crystal; method; remark; formation energy [eV/atom]
amorphous Mg oxynitride with 32% N; ML-r2SCAN; a learned potential made the glass; -1.94
amorphous As16Se84; ML-r2SCAN+D3; a learned potential made the glass; 0.05
amorphous Ge–Sb–Te (18 at.% Ge, 8 at.% Sb and 74 at.% Te); ML-r2SCAN+D3; a learned potential made the glass; 0.07
amorphous La44As41Ta15 oxide; ML-r2SCAN; a learned potential made the glass; -2.89
amorphous Si54Sc20Y14Al12 oxynitride with 21% N; ML-r2SCAN; a learned potential made the glass; -2.78
amorphous As–Se–S (33 at.% As, 8 at.% Se and 59 at.% S); ML-r2SCAN+D3; a learned potential made the glass; -0.03
amorphous Ga–Ge–S (12 at.% Ga, 17 at.% Ge and 71 at.% S); ML-r2SCAN+D3; a learned potential made the glass; -0.29
amorphous As30Ge5Se28S37; ML-r2SCAN+D3; a learned potential made the glass; -0.06
amorphous Si-Sc-Y-O-N (cation ratio Si:Sc:Y = 58:28:14, N/(N+O) = 0.05); ML-r2SCAN; a learned potential made the glass; -3.14
amorphous Ge–Si–S (69 at.% Ge, 12 at.% Si and 19 at.% S); ML-r2SCAN+D3; a learned potential made the glass; -0.11
amorphous AlLaTaOx (Al:La:Ta = 41:34:25); ML-r2SCAN; a learned potential made the glass; -3.33
amorphous Si–Se (8 at.% Si and 92 at.% Se); ML-r2SCAN+D3; a learned potential made the glass; -0.02
amorphous Ga–Ge–Sb (21 at.% Ga, 68 at.% Ge and 11 at.% Sb); ML-r2SCAN+D3; a learned potential made the glass; -0.18
amorphous Mg32Y31As22Al15 oxide; ML-r2SCAN; a learned potential made the glass; -3.02
amorphous Sb13Si15S72; ML-r2SCAN+D3; a learned potential made the glass; -0.33
amorphous Sb66Al29Ti5 oxide; ML-r2SCAN; a learned potential made the glass; -2.19
amorphous Si71Zr21Mg8 oxide; ML-r2SCAN; a learned potential made the glass; -3.03
amorphous Ge95Ta5 oxide; ML-r2SCAN; a learned potential made the glass; -2.15
amorphous SiTaYOx (Si:Ta:Y = 55:37:8); ML-r2SCAN; a learned potential made the glass; -3.00
amorphous Si-Al-Y-O-N (cation ratio Si:Al:Y = 63:28:9, N/(N+O) = 0.33); ML-r2SCAN; a learned potential made the glass; -2.36
amorphous As–Sb–Se (31 at.% As, 13 at.% Sb and 56 at.% Se); ML-r2SCAN+D3; a learned potential made the glass; -0.06
amorphous Ge63Sb8Ga5Te24; ML-r2SCAN+D3; a learned potential made the glass; 0.00
amorphous Al–Ge–Te–Se (10 at.% Al, 40 at.% Ge, 13 at.% Te and 37 at.% Se); ML-r2SCAN+D3; a learned potential made the glass; -0.21
amorphous SiYAlOx (Si:Y:Al = 68:27:5); ML-r2SCAN; a learned potential made the glass; -3.16
amorphous SiAlTiTaOx (Si:Al:Ti:Ta = 79:13:6:2); ML-r2SCAN; a learned potential made the glass; -2.94
amorphous yttrium scandium oxide (Sc/(Y+Sc) = 0.44); ML-r2SCAN; a learned potential made the glass; -3.47
amorphous Si51Y42La7 oxynitride with 27% N; ML-r2SCAN; a learned potential made the glass; -2.83
amorphous SiYOx (Si:Y = 87:13); ML-r2SCAN; a learned potential made the glass; -3.01
amorphous Si26S74; ML-r2SCAN+D3; a learned potential made the glass; -0.51
amorphous Y-Si-O-N (cation ratio Y:Si = 55:45, N/(N+O) = 0.4); ML-r2SCAN; a learned potential made the glass; -2.62
amorphous Si-La-Mg-O-N (cation ratio Si:La:Mg = 80:11:9, N/(N+O) = 0.4); ML-r2SCAN; a learned potential made the glass; -2.20
amorphous Ga–As–Te (11 at.% Ga, 8 at.% As and 81 at.% Te); ML-r2SCAN+D3; a learned potential made the glass; 0.01